Machine-learning estimates, not calculations

C2/m Sr2Ru3O10(10-1) on Pnma GeSe(001) by surrogate r²SCAN+rVV10 (remark: this method failed a lab check: work of separation) → work of interfacial separation 1.05 J/m²